Approximate values from a learned model (not calculations).

Ge55Se6S39 glass was studied in ML-r²SCAN+D3 (remark: a learned potential made the glass), where its estimated energy gap excluding band tails equals 1.47 eV.